Predictions of a model fitted to DFT (not first-principles results)

ML-r2SCAN+rVV10 with HSE06 band edges run on ZrMo₂(100)/Cu₂ZnGeTe₄(001) (remark: this method failed a lab check) finished: E_c − E_F at the interface = 0.1 eV
ML-r²SCAN run on CaRhSn(101) surface in Pnma, no. 62 finished: work function = 3.0 eV
ML-r²SCAN run on Ca₁₂Co₆Sn(100) surface in Im3̄, no. 204 finished: surface energy per unit area = 0.6 J/m2
ML-r²SCAN run on HfSiO₄ with a largely disordered Zr₃Ti metal gate (remark: a learned potential made the glass) finished: ideal work of separation with unrelaxed surfaces = 3.4 J/m2
ML-r2SCAN with HSE06 band edges run on NaPbLa5O9 in P21/c, La vacancy (remark: further charges may be stable) finished: (+/0) CTL above the VBM = 0.6 eV
ML-r2SCAN+U run on La2NiO5 in Pc, at 300 K finished: lattice contribution to thermal conductivity in the isotopically pure limit = 2.8 W/m-K
ML-r²SCAN run on Hf₃S(110) surface in P4₂/n, no. 86 finished: F adsorption energy (r2SCAN) = -2.8 eV
ML-r2SCAN+rVV10 run on LaAlGeTe in P3̄m1, no. 164 finished: modulus of rigidity (G) = 16 GPa
ML-r²SCAN run on Sc₅Cu₄Zr₁₀N₂₀ in C2/m, no. 12 finished: predicted energy band gap = 0.0 eV
ML-r2SCAN+rVV10 run on RbCeRhS₃ in P2₁/m, no. 11 finished: formation energy from the elements = -1.5 eV per atom
ML-r²SCAN run on Pb₂CIO₂F₃ in C2/m, no. 12 finished: average electron effective mass = 0.9 mₑ
ML-HSE06 on a learned potential's paths run on GaInSb₂ in P4̄m2, no. 115, indium vacancy diffusion, ion charge: 3, path: the easiest finished: E_m = 1.6 eV